ML estimates for materials that may not exist:

With ML-r2SCAN meta-GGA, we obtain for uranium manganese silicide (UMn2Si2) in I4/mmm a real part of the dielectric constant at a wavelength of 633 nm of 3.7. With ML-r2SCAN meta-GGA, we obtain for zinc iron phosphide (ZnFe2P2) in I4/mmm an ε_2^inter(1.25 eV) of 22.9. Calculations on Mg5B6Cl2O13 in P312 with ML-HSE06 hybrid DFT yield an estimated E_g^dir of 6.99 eV. With ML-r2SCAN meta-GGA, we obtain for LaIn2Fe8Pd12 intermetallic in P-6m2 a Debye temperature θ_D of 293 K. With ML-r2SCAN meta-GGA, we obtain for Ni5Al in Cmmm a spin polarization P of the electric current of 41 %. Calculations on niobium palladium fluoride (Nb2Pd5F) in Pbam with ML-r2SCAN meta-GGA yield a theoretical density of 10.3 g/cm³. Calculations on Ba2OF2 in C2/c with ML-HSE06 hybrid DFT yield an estimated E_g^dir of 4.71 eV. With ML-r2SCAN+rVV10, we obtain for CeThN3H in P3m1 a max. phononic bandgap width of 2164 cm^-1. Calculations on Ti2PC in P63/mmc with ML-r2SCAN meta-GGA yield a Debye temperature Θ_D based on the mean phonon frequency ⟨ω⟩ of 675 K. With ML-r2SCAN meta-GGA, we obtain for Y3V2Ga4 intermetallic in C2/m a maximum ρλ over the transport axes of 77 ×10⁻¹⁶ Ω m². With ML-r2SCAN meta-GGA, we obtain for CuSi2P3 in Cc a wavenumber of the highest-lying longitudinal polar phonon of 543 cm^-1. Calculations on iridium tungsten oxide (Ir7W6O30) in P1 with ML-r2SCAN+U yield a single-crystal elastic constant C11 of 252 GPa.